Estimates, from a fitted model

# ML-estimated shear wave velocity [m/s]; ML-estimated Debye temperature θ_D [K]; ML-estimated thermal conductivity [W/(m K)]; ML-estimated formation enthalpy [eV atom⁻¹]
Sr2CdSe3 is 2104 219 1.19 -1.74
CuCe0.8Ga0.2S2 is 2519 291 1.27 -1.46
ZrCoAs is 3373 440 7.8 -0.93
Sr1.5Ba0.5BBrN2 is 2089 232 1.98 -1.60
Se2Ir3 is 2208 266 17.1 -0.10
Sr0.6Ca0.4Cu1.86P2 is 3021 326 16.5 -0.66
DyPSe2S2 is 2025 223 1.59 -1.10
Hf4Sb8.61Sn3.39 is 2144 233 11.2 -0.44
GaGeTe3 is 1645 181 1.04 -0.27
LiErSe2 is 2181 248 2.33 -1.91
Zr1.12Sb0.45As0.45Ir0.98 is 2546 289 5.6 -1.05
CsNa2CoCl5 is 1676 191 0.87 -1.81
K4As20Au3 is 1604 177 0.99 -0.18
NaLi2SbSe4 (I-42m) is 1475 186 1.08 -0.85
Zr2Pt0.04Ni0.96 (I4/mcm, No. 140) is 1743 221 10.4 -0.40
Eu2MnSb2 is 1940 196 1.60 -0.99
Zn2SnS4 (R-3) is 2324 265 2.26 -0.79
Co5Si3 is 3637 522 12.8 -0.45
KBAs2O7 is 2924 389 2.40 -1.86
YGe2Ag2 is 2322 293 31.5 -0.41
Sr8Al4Cu3N5 is 2892 318 6.8 -0.62
Zr1.9Y0.1Ni is 1919 230 4.29 -0.36
Na2FeCl4 is 2100 257 1.16 -1.72
AgBiO2 is 1531 192 1.75 -0.85